- NiCu6Zn3Al2 (2 0 -1) in No. 12: ML-DFT (r2SCAN) sulfur adsorption energy calculated with the r²SCAN functional -1.63 eV
- Zn (zinc metal) in No. 194, single scandium impurity atom: ML-DFT (r2SCAN) ΔH_sol (elemental solute reference) -0.84 eV
- WReB4 in Pmma, (001) surface: ML-DFT (r2SCAN) workfunction 4.64 eV
- FePdCu2F6 in No. 2: ML-DFT (r2SCAN) hole effective mass 10.9 m_0
- N2H8GeCl6 in No. 225: ML-r²SCAN+rVV10 bulk modulus B0 21.1 GPa
- In0.1875Al0.375Ga0.4375As/MgS on InP(001): ML-HSE06 with spin–orbit coupling (remark: this method failed a lab check) conduction band step from In0.1875Al0.375Ga0.4375As to MgS 0.60 eV
- ZrSi3Ir2Rh3 (1 1 1) in No. 225: ML-RPBE hydrogen adsorption energy calculated with the RPBE functional -0.33 eV
- Na8H3I4Cl in No. 166: ML-hybrid DFT (HSE06) estimated bandgap energy 4.73 eV
- ZnHf2 (1 0 3) in No. 139: ML-r²SCAN+rVV10 workfunction 4.43 eV
- GeO (germanium(II) oxide) in No. 62, O_Ge + Ge_O antisite pair, charge: 0: ML-r²SCAN+rVV10 formation energy of a close antisite pair 5.46 eV
- AuCu in contact with GaAs (110): ML-r²SCAN with HSE06 band edges (remark: this method failed a lab check) electron Schottky barrier 0.78 eV
- InRh9Cu2 in No. 123: ML-DFT (r2SCAN) Drude plasma energy ħΩ_p 4.77 eV
- LaInO3 (110) (Pnma) covered by Na (110) (Im-3m): ML-r²SCAN+rVV10 (remark: this method failed a lab check) ideal work of separation 1.27 J/m2
- KMg2S3 in C2: ML-hybrid DFT (HSE06) high-frequency relative permittivity 3.49
- STe3O8 in No. 71, oxygen vacancy (V_O) diffusion, path: the easiest: ML-r²SCAN on a learned potential's paths migration energy 0.60 eV
- MgRh in contact with GaP (110): ML-DFT (r2SCAN) interfacial energy 0.02 J/m2
- GeO2 (110) (P42/mnm)/MgCO3 (10-14) (R-3c): ML-r²SCAN+rVV10 with HSE06 band edges valence band step from MgCO3 to GeO2 0.36 eV
- MnSiSe2S2 in No. 143, at 300 K: ML-r²SCAN+rVV10 isotopically pure κph 12.6 W/(m·K)
- glassy TiO2–La2O3–GeO2 (60.4 mol% TiO2, 18.3 mol% La2O3, 21.3 mol% GeO2): ML-r²SCAN with HSE06's shift (remark: a learned potential made the glass; this method failed a lab check) estimated Tauc gap 4.41 eV
- TiNa2I3Cl3O18 in No. 4: ML-DFT (r2SCAN) hole effective mass 11.2 m_0
- glassy B2O3–HfO2 (60 mol% B2O3, 40 mol% HfO2): ML-DFT (r2SCAN) (remark: a learned potential made the glass) static relative permittivity 6.65
- ZnCuSb2 (11-20) in No. 164: ML-DFT (PBEsol) surface energy σ 0.58 J/m2
- glassy Bi20Te71S9 (at.%): ML-r²SCAN+rVV10 (remark: a learned potential made the glass) density 5.90 g/cm3
- CoV/amorphous Al2O3 gate stack: ML-DFT (r2SCAN) (remark: a learned potential made the glass; this method failed a lab check) EWF 4.04 eV
- Sn2Ti4Mg2TeO14 in No. 115, at 300 K: ML-r²SCAN+U isotopically pure κph 4.5 W/(m·K)
- AlZnMn (1 1 0) in No. 136: ML-DFT (r2SCAN) workfunction 4.28 eV
- Mn2MgSb2 in No. 164: ML-r²SCAN+rVV10 and HSE06 high-frequency relative permittivity 12.0
- ordered Hf0.8Zr0.2O2 in No. 113, V_O^0, O-rich: ML-DFT (r2SCAN) ΔEf 6.28 eV
- amorphous Ta51Si37La12 oxide: ML-DFT (r2SCAN) (remark: a learned potential made the glass) energy of formation (E_form) -3.04 eV/atom
- MgLaKBr6 in No. 163: ML-r²SCAN+rVV10 CBM effective mass 32 m_0
- β-wolfram, single silicon impurity atom: ML-DFT (r2SCAN) ΔH_sol (elemental solute reference) 0.19 eV
- VNi3 in contact with AlGaN2 (000-1): ML-r²SCAN with HSE06 band edges (remark: this method failed a lab check) electron Schottky barrier 2.01 eV